Machine-learning estimates, not calculations

Within ML-predicted HSE06, a complex of Zr replacing a La atom and a K interstitial in hexagonal La2O3 in P-3m1 (remark: shallow levels aren't counted) is found to have a transition level for +2/0 relative to the VBM of 4.67 eV. An extra, interstitial copper atom next to an extra, interstitial hydrogen atom in α-quartz SiO2 was studied in ML-estimated HSE06 (remark: shallow levels aren't counted), where its thermodynamic charge transition level (+3/+2) from the valence band equals 0.67 eV. A beryllium atom at an interstitial site beside arsenic at an oxygen site in monoclinic HfO2 in P21/c was studied in surrogate HSE06 (remark: shallow levels aren't counted), where its ε(+7/+5) − E_V equals 1.35 eV. One S atom in place of a host O atom directly beside substitutional Ta on the Ga site in InGaZnO4 in P2/m (an ordered alloy) was studied in ML-estimated HSE06 (remark: shallow levels aren't counted), where its transition level above valence band (+4/+2) equals 0.62 eV. Be occupying one Al site immediately neighbouring the Re-on-Al substitution in wurtzite AlN in P63mc was studied in ML-estimated HSE06 (remark: shallow levels aren't counted), where its -1/-2 level relative to the VBM equals 5.09 eV. Substitutional P on the Ga site in the first coordination shell of a vacancy on the Ga sublattice in cubic GaAs was studied in surrogate HSE06 (remark: shallow levels aren't counted), where its transition level above valence band (+1/0) equals 0.04 eV. The vanadium interstitial neighboring the vanadium interstitial in diamond cubic Si in Fd-3m was studied in ML-HSE06 (remark: shallow levels aren't counted), where its transition level above valence band (+2/+1) equals 0.42 eV. Within ML-predicted HSE06, lanthanum in place of one boron atom paired with a nitrogen interstitial in bulk hexagonal BN (remark: shallow levels aren't counted) is found to have a position of the +2/+1 level above the VBM of 0.03 eV. Magnesium replacing a silicon atom paired with substitutional zirconium on the silicon sublattice in hafnon (HfSiO4) was studied in estimated HSE06 (remark: shallow levels aren't counted), where its position of the +1/0 level above the VBM equals 0.59 eV. The nearest-neighbour configuration of a single F atom replacing O and a single K atom replacing Si in orthorhombic Si2N2O was studied in ML-estimated HSE06 (remark: shallow levels aren't counted), where its ε(-1/-2) − E_V equals 2.46 eV. The first-neighbour pair formed by interstitial C and one In atom in place of a host Ga atom in beta-Ga2O3 in C2/m was studied in estimated HSE06 (remark: shallow levels aren't counted), where its +2/+1 ionization level above the VBM equals 2.34 eV. Within ML-estimated HSE06, the nearest-neighbour configuration of F at a site normally held by O and a single O interstitial in monoclinic ZrO2 (remark: shallow levels aren't counted) is found to have a ε(+2/+1) above the valence band maximum of 0.73 eV. Within estimated HSE06, the C_N-Ca_Ga complex in wurtzite GaN (remark: shallow levels aren't counted) is found to have a thermodynamic +2/0 level above the valence band of 0.8 eV. Within ML-HSE06, P on In's site next to interstitial Fe in ZB InP (remark: shallow levels aren't counted) is found to have a transition level above valence band (+1/0) of 0.99 eV. Within estimated HSE06, Al in place of one Ti atom paired with Re substituting for Ti in rutile TiO2 in P42/mnm (remark: shallow levels aren't counted) is found to have a (+3/+2) level measured from the valence band maximum of 0.17 eV. Within estimated HSE06, a Mn_i interstitial beside a C interstitial in diamond (remark: shallow levels aren't counted) is found to have a E(+1/0) − E_VBM of 3.15 eV.